| formula | symmetry | system | functional | remark | result |
|---|---|---|---|---|---|
| ZnZrO3 | No. 148 | - | ML-r2SCAN+U+rVV10 | - | formation enthalpy -2.86 eV per atom |
| glassy Hf–La–Pb–O (22.2 at.% Hf, 12.2 at.% La, 1.4 at.% Pb and 64.2 at.% O) | - | - | ML-r2SCAN+rVV10 | a learned potential made the glass | energy of formation ΔE_f -3.70 eV per atom |
| Au12HgAg3AlMg2 | No. 123 | - | ML-r2SCAN meta-GGA | - | formation enthalpy -0.22 eV per atom |
| amorphous Au80Si13Ti7 oxynitride with 19% N | - | - | ML-r2SCAN+rVV10 | a learned potential made the glass | density 8.38 g/cc |
| NiGdP (20-21) | No. 194 | - | ML-r2SCAN meta-GGA | - | work function 3.44 eV |
| Zr6Te2P3S | No. 12 | - | ML-DFT (PBEsol) | - | shear modulus of elasticity 65 GPa |
| Mg2CaSi2 | No. 139 | Mg vacancy migration, path: the easiest | ML-r2SCAN on a learned potential's paths | - | migration energy 0.67 eV |
| bcc V | - | dilute-limit In incorporation | ML-r2SCAN meta-GGA | - | solution energy E_sol (elemental solute reference) 0.21 eV |
| Au2La6N | No. 217 | - | ML-DFT (PBEsol) | - | formation enthalpy -0.69 eV per atom |
| NiFeNb4O14 | No. 61 | - | ML-r2SCAN+U | - | shear modulus of elasticity 73 GPa |
| Cu2Al2TeS3 | C2 | Cu vacancy, in the growth that favours it most | ML-r2SCAN with HSE06 band edges | further charges may be stable | midgap formation energy -0.04 eV |
| In2PtBa2As3 | No. 187 | - | ML-r2SCAN meta-GGA | - | incompressibility 57 GPa |